Estimates for ideal, clean interfaces

Task: estimate the ML-r2SCAN+rVV10 result for SrBi2Ta2O9(100) deposited on SnF3(100).
Answer: work of separation 0.81 J m-2

Q: What does ML-r2SCAN+rVV10 give for WB(112) deposited on Pd13Te3(100)?
A: The work of separation is 3.72 J m-2.

Q: What does ML-r2SCAN+rVV10 give for ScRh3(100) deposited on Pd4Se(001)?
A: The work of separation is 4.02 J m-2.

Task: estimate the ML-r2SCAN+rVV10 result for I4/mmm In(110) on I4122 CdAs2(110) (remark: this method failed a lab check: work of separation).
Answer: work of separation 0.94 J m-2

Task: estimate the ML-r2SCAN+rVV10 result for Imma BaAg2(011) on F-43m ScNiBi(110) (remark: this method failed a lab check: work of separation).
Answer: work of separation 1.44 J m-2

Q: What does ML-r2SCAN+rVV10 give for Cs2GeF6(111) deposited on PtO2(100)?
A: The work of separation is 0.27 J m-2.

Q: What does ML-r2SCAN+rVV10 give for Pmmn Cu3Sn(100) on Fd-3m LuIr2(111)?
A: The work of separation is 3.22 J m-2.

Task: estimate the ML-r2SCAN+rVV10 result for LuPd(100) deposited on LaSn3(100).
Answer: work of separation 3.01 J m-2

Task: estimate the ML-r2SCAN+rVV10 result for YCo5(10-10) deposited on Pt2Ge(11-21).
Answer: work of separation 3.37 J m-2

Task: estimate the ML-r2SCAN+rVV10 result for Hf(10-10) deposited on CdP2(110) (remark: this method failed a lab check: work of separation).
Answer: work of separation 2.46 J m-2

Task: estimate the ML-r2SCAN+rVV10 result for HfRu(110) deposited on SrHfO3(001) (remark: this method failed a lab check: work of separation).
Answer: work of separation 2.43 J m-2

Q: What does ML-r2SCAN+rVV10 give for P4/mmm PdHg(110) on P4/mmm CoPt(101)?
A: The work of separation is 2.56 J m-2.

Task: estimate the ML-r2SCAN+rVV10 result for Co2FeAl(111) deposited on Na2S(111) (remark: this method failed a lab check: work of separation).
Answer: work of separation 0.81 J m-2

Task: estimate the ML-r2SCAN+rVV10 result for MoC(10-10) deposited on MgB7(010) (remark: this method failed a lab check: work of separation).
Answer: work of separation 2.87 J m-2

Task: estimate the ML-r2SCAN+rVV10 result for Fe4N(111) deposited on ZrTe2(0001).
Answer: work of separation 1.44 J m-2

Q: What does ML-r2SCAN+rVV10 give for Pm-3m TbMg(110) on R-3m RbNdO2(10-14) (remark: this method failed a lab check: work of separation)?
A: The work of separation is 0.79 J m-2.

Task: estimate the ML-r2SCAN+rVV10 result for Pt2Si3(0001) deposited on Hf2S(0001).
Answer: work of separation 3.99 J m-2

Q: What does ML-r2SCAN+rVV10 give for a film of Ti(0001) on 4H-structured SiC(11−20) (remark: this method failed its lab check)?
A: The work of separation is 4.44 J m-2.

Task: estimate the ML-r2SCAN+rVV10 result for NiS(10-11) deposited on NiSi(111).
Answer: work of separation 1.94 J m-2

Q: What does ML-r2SCAN+rVV10 give for Fm-3m ScAs(100) on P63/mmc Be(0001)?
A: The work of separation is 1.32 J m-2.

Q: What does ML-r2SCAN+rVV10 give for Ba2ZrS4(110) deposited on InSe(0001) (P6_3/mmc)?
A: The work of separation is 0.23 J m-2.

Q: What does ML-r2SCAN+rVV10 give for Fe3Si(110) deposited on NiTe2(0001)?
A: The work of separation is 1.59 J m-2.

Task: estimate the ML-r2SCAN+rVV10 result for a film of Pt3Sn(111) on Ca-terminated CaTiO3(010) (remark: this method failed a lab check: a work of adhesion's change between two substrates).
Answer: work of separation 1.05 J m-2

Task: estimate the ML-r2SCAN+rVV10 result for R-3m CuAlO2(01-12) on R-3m CuCrO2(01-12).
Answer: work of separation 2.42 J m-2